Machine-learning estimates, not calculations

Compound; Method; Remark; Work of separation [J/m²]
arsenic(0001) on a gold(111) substrate; surrogate r²SCAN+rVV10; -; 1.1
Ti4O5(001) on a magnesium antimonate (001) substrate; surrogate r²SCAN+rVV10; this method failed a lab check: work of separation; 4.6
titanium monosilicide (001) on an ytterbium(110) substrate; surrogate r²SCAN+rVV10; -; 1.9
aluminum(110) on a CoGa3(100) substrate; surrogate r²SCAN+rVV10; -; 2.2
R-3c Ni3C(01-12) on P63/mmc WB2(0001); surrogate r²SCAN+rVV10; -; 5.2
ScRh3(110) on a copper gallium sulfide (103) substrate; surrogate r²SCAN+rVV10; this method failed a lab check: work of separation; 2.5
trinickel boride (010) on a tantalum monoboride (001) substrate; surrogate r²SCAN+rVV10; -; 6
Fm-3m HoS(100) on Fm-3m BaO(100); surrogate r²SCAN+rVV10; this method failed a lab check: work of separation; 1.4